Machine-learning estimates:

| formula | symmetry | case | method | remark | result |
|---|---|---|---|---|---|
| Ge₅Lu₂Zn₃ | C2/c | (001) surface plane | ML-r²SCAN | - | r²SCAN adsorption energy of F -1.20 eV |
| Cmc21 BaZnF4(010) on P-3m1 CaMg2N2(10-11) | - | - | ML-r2SCAN+rVV10 | this method failed a lab check | interface separation energy 0.62 J m⁻² |
| ordered Hf₀.₅Ti₀.₅O₂ | P2/c | O vacancy defect, optimal growth conditions for forming the defect | ML-r2SCAN with HSE06 band edges | further charges may be stable | defect formation enthalpy with the Fermi energy at midgap -0.92 eV |
| CaTi2O5 | C2/m | - | ML-r²SCAN | - | CBM effective mass 1.11 m₀ |
| interface between Ni(111) and Si-ended Mo₅Si₃(110) (W5Si3 type) | - | - | ML-r2SCAN+rVV10 | this method failed a lab check | work of interfacial separation per unit area 3.98 J m⁻² |
| melt-quenched amorphous Si₇B₃₈N₂₆H₂₉ (at.%, 2.803 g/cm3) | - | - | ML-r2SCAN+rVV10 | a learned potential made the glass | elastic modulus (E) 383 GPa |
| NaTaO3/SrHf0.25Ti0.75O3 on SrHf0.25Ti0.75O3(001) | - | - | an ML model of a dielectric-dependent hybrid+SOC | this method failed a lab check | valence band offset Ev(NaTaO₃) − Ev(SrHf₀.₂₅Ti₀.₇₅O₃) -0.26 eV |
| YCo2Al10 | C2/m | - | ML-r²SCAN | - | estimated VBM–CBM gap 0.00 eV |
| CaEu2Al6Ge6 | P-3m1 | (0001) surface | ML-r²SCAN | - | WF 2.43 eV |
| chalcopyrite-ordered GaSb₀.₅As₀.₅ | - | As-on-Ga antisite | ML-r2SCAN+rVV10 with HSE06 band edges | further charges may be stable | (0/+) donor level above the valence band 0.50 eV |
| Sr2RhGa3 | P63/mmc | - | ML-r²SCAN | - | ωp 3.63 eV |
| Cr/AlAs(110) | - | - | ML-r²SCAN | - | γ_int 1.83 J m⁻² |
| Lu3Zr14B42 | P3m1 | - | ML-DFT-LDA | - | E_f -0.93 eV per atom |
| melt-quenched amorphous 55.9HfO₂·32.4TiO₂·11.7La₂O₃ | - | - | ML-r2SCAN+rVV10 | a learned potential made the glass | formation energy E_f -3.66 eV per atom |
| F₂Ga₂O₄Pb | Pnma | - | ML-r²SCAN | - | E_f -1.94 eV per atom |
| ScRh₃/c-BN(110) | - | - | ML-r2SCAN with HSE06 band edges | this method failed a lab check | barrier height ΦBn 2.96 eV |
| LiO₂Sb | R3̄ | - | ML-r2SCAN+D4 | - | estimated VBM–CBM gap 3.01 eV |
| Cs₃InSe₃SrZr | P1 | temperature: 300 | ML-r²SCAN | - | lattice contribution to the thermal conductivity at 300 K (directional average, single isotope per element, r2SCAN + BTE) 0.34 W/m·K |
| bilayer MnBr(OH) | - | - | ML-r2SCAN+rVV10 | this method failed a lab check | separation work 0.360 J m⁻² |
| CdGa18As9P9S | P-1 | (011) surface | ML-r²SCAN | - | ionization energy 5.37 eV |
| Ir₂Ni₉RuZn₆ | Fmmm | (301) surface plane | ML-r2SCAN+rVV10 | - | WF 5.00 eV |
| amorphous As13Te10Ge4S73 | - | - | ML-r2SCAN+D3 | a learned potential made the glass | energy of formation 0.00 eV per atom |
| SrBi₂O₄(100)/CdSnAs₂(110) interface | - | - | ML-r2SCAN+rVV10 | this method failed a lab check | interface separation energy 0.36 J m⁻² |
| Cu₉EuP₄S₉Se₆ | P1 | one europium and one phosphorus atom with their lattice sites swapped, charge: 0 | ML-r²SCAN | - | total energy change on exchanging the positions of two nearby atoms 2.96 eV |